ML estimates for materials that may not exist

[ML-PBEsol + spin-orbit coupling] YZr5P6 in C2/m: room-temperature resistivity = 20.0 μΩ cm
[ML-PBEsol] cubic CdPdAs in F-43m: room-temperature resistivity = 28.3 μΩ cm
[ML-r2SCAN] tetragonal Hg₂Ge₅Bi₇ in P4/mmm: room-temperature resistivity = 57 μΩ cm
[ML-PBEsol] rhombohedral MoTiN₂ in R-3m: room-temperature resistivity = 28.3 μΩ cm
[ML-PBEsol] La2HoEr in P4/mmm: room-temperature resistivity = 59 μΩ cm
[ML-r2SCAN] Sc3ClLu in Pm-3m: room-temperature resistivity = 96 μΩ cm
[ML-r2SCAN] hexagonal SnNi₄Ge₃ in P6/mmm: room-temperature resistivity = 10.2 μΩ cm
[ML-PBEsol + spin-orbit coupling] tetragonal Np₄SbTe₃ in I4/mmm: room-temperature resistivity = 37.2 μΩ cm
[ML-PBEsol] trigonal InCu₃ in P3₁: room-temperature resistivity = 9.9 μΩ cm
[ML-PBEsol + spin-orbit coupling] tetragonal CuRhSrAs₂ in I-4m2: room-temperature resistivity = 50 μΩ cm
[ML-PBEsol] monoclinic GaPa₂Ge₅ in Cm: room-temperature resistivity = 52 μΩ cm
[ML-PBEsol + spin-orbit coupling] tetragonal nickel bismuthide in I4/mmm: room-temperature resistivity = 17.9 μΩ cm
[ML-r2SCAN] rhombohedral PdRu₃Nd₂ in R-3m: room-temperature resistivity = 44.9 μΩ cm
[ML-PBEsol] orthorhombic Hf₄N₅ in Fmmm: room-temperature resistivity = 37.2 μΩ cm
[ML-r2SCAN] monoclinic VTi₂C₃ in C2/m: room-temperature resistivity = 28.6 μΩ cm
[ML-r2SCAN] tetragonal Al₄Sb₃Se in I-42m: room-temperature resistivity = 41.1 μΩ cm
[ML-r2SCAN] cubic SrCu in Pm-3m: room-temperature resistivity = 14.0 μΩ cm
[ML-r2SCAN] monoclinic Co₃V₄Sc₂C₃ in C2/c: room-temperature resistivity = 119 μΩ cm
[ML-r2SCAN] cubic Mg₃Dy in Fm-3m: room-temperature resistivity = 12.7 μΩ cm
[ML-PBEsol + spin-orbit coupling] monoclinic La₄FeSiW₆O₃ in Cm: room-temperature resistivity = 88 μΩ cm
[ML-r2SCAN] rhombohedral InYTa₂ in R-3m: room-temperature resistivity = 65 μΩ cm
[ML-PBEsol + spin-orbit coupling] rhombohedral B₂P₃Ir₃Pt₂ in R3m: room-temperature resistivity = 35.4 μΩ cm
[ML-PBEsol + spin-orbit coupling] cubic IrBaP in P2₁3: room-temperature resistivity = 71 μΩ cm
[ML-r2SCAN] hexagonal GaHgDy in P6₃mc: room-temperature resistivity = 33.9 μΩ cm